ML-r²SCAN predicts that a neutral Se vacancy in Ga4C2SeS (space group #82) (Se-rich) has an energy of formation of 3.46 eV.

ML-r²SCAN predicts that a neutral Mg vacancy in Mg2GeO4 (space group Pnma) (Mg-rich) has an energy of formation of 9.66 eV.

ML-r²SCAN gives a neutral O vacancy in gallium yttrium oxide Ga3YO6 (space group #2) (O-rich) an energy of formation of 4.45 eV.

ML-r²SCAN predicts that a neutral Mg vacancy in magnesium rhodium phosphide Mg2Rh3P (space group #213) (Mg-rich) has an energy of formation of 2.42 eV.

ML-r²SCAN predicts that a neutral O vacancy in distrontium ruthenate (Sr2RuO4) (space group #139) (O-rich) has an energy of formation of 3.79 eV.

ML-r²SCAN predicts that a neutral O vacancy in CuMnTeO6 (space group #102) (O-rich) has an energy of formation of 1.79 eV.

ML-r²SCAN+U predicts that a neutral Sn vacancy in zirconium tin oxide ZrSnO3 (space group #148) (Sn-rich) has an energy of formation of 3.59 eV.

ML-r²SCAN+U predicts that a neutral O vacancy in Zn4B6O12Se (space group #82) (O-rich) has an energy of formation of 5.94 eV.

ML-r²SCAN predicts that a neutral Ti vacancy in Ti2Nb3Cu2 intermetallic (space group #139) (Ti-rich) has an energy of formation of 2.46 eV.

ML-r²SCAN predicts that a neutral O vacancy in yttrium magnesium oxide Y2Mg2O5 (space group #155) (O-rich) has an energy of formation of 6.65 eV.

ML-r²SCAN predicts that a neutral Ga vacancy in GdGa intermetallic (space group #63) (Ga-rich) has an energy of formation of 2.19 eV.

ML-r²SCAN predicts that a neutral Hf vacancy in hafnium aluminum germanide Hf4AlGe (space group #124) (Hf-rich) has an energy of formation of 3.56 eV.

ML-r²SCAN predicts that a neutral Mn vacancy in MnNiGa2 (space group P4/mmm) (Mn-rich) has an energy of formation of 0.58 eV.

ML-r²SCAN gives a neutral Pm vacancy in promethium ruthenium osmium germanide Pm2Ru3OsGe4 (space group #115) (Pm-rich) an energy of formation of 4.90 eV.

ML-r²SCAN+rVV10 gives a neutral Se vacancy in neodymium zinc mercury selenide Nd2ZnHgSe5 (space group #12) (Se-rich) an energy of formation of 1.30 eV.

ML-r²SCAN gives a neutral Mg vacancy in Sr6Mg23 (space group Fm-3m) (Mg-rich) an energy of formation of 0.81 eV.

ML-r²SCAN gives a neutral O vacancy in bismuth pyrotitanate (Bi2Ti2O7) (space group #227) (O-rich) an energy of formation of 3.57 eV.

ML-r²SCAN gives a neutral C vacancy in yttrium tantalum carbide YTaC2 (space group #194) (C-rich) an energy of formation of 0.47 eV.

ML-r²SCAN gives a neutral Y vacancy in lanthanum yttrium gallium oxide LaYGa2O6 (space group #80) (Y-rich) an energy of formation of 14.01 eV.

ML-r²SCAN+rVV10 predicts that a neutral S vacancy in KMgSc2Cu4AsS8 (space group P-1) (S-rich) has an energy of formation of 1.75 eV.

ML-r²SCAN+rVV10 predicts that a neutral Hg vacancy in Hg3Te2S (space group #44) (Hg-rich) has an energy of formation of 1.26 eV.

ML-r²SCAN predicts that a neutral Nb vacancy in Nb5Co4Au4 intermetallic (space group #87) (Nb-rich) has an energy of formation of 2.09 eV.

ML-r²SCAN predicts that a neutral N vacancy in lanthanum magnesium titanium nitride La3MgTiN2 (space group #221) (N-rich) has an energy of formation of 3.88 eV.

ML-r²SCAN predicts that a neutral W vacancy in monoclinic strontium zinc tungstate (W-rich) has an energy of formation of 15.07 eV.

ML-r²SCAN predicts that a neutral Au vacancy in barium gold silicide BaAu3Si3 (space group #59) (Au-rich) has an energy of formation of 1.12 eV.

ML-r²SCAN+rVV10 predicts that a neutral F vacancy in BaBe(PO4)F (space group #9) (F-rich) has an energy of formation of 6.58 eV.

ML-r²SCAN gives a neutral N vacancy in LiSi6N4 (space group P1) (N-rich) an energy of formation of 4.33 eV.

ML-r²SCAN predicts that a neutral Tl vacancy in Li7Pr2HfU7Tl7S26 (space group #63) (Tl-rich) has an energy of formation of 0.94 eV.

ML-r²SCAN predicts that a neutral O vacancy in samarium tantalum niobium oxide Sm15Ta2Nb3O35 (space group #62) (O-rich) has an energy of formation of 5.49 eV.

ML-r²SCAN gives a neutral Co vacancy in CoNi2Pt intermetallic (space group #123) (Co-rich) an energy of formation of 1.50 eV.

ML-r²SCAN predicts that a neutral Mg vacancy in magnesium aluminum telluride Mg4Al2Te7 (space group #5) (Mg-rich) has an energy of formation of 3.73 eV.

ML-r²SCAN predicts that a neutral S vacancy in Al4C2SeS (space group #82) (S-rich) has an energy of formation of 4.57 eV.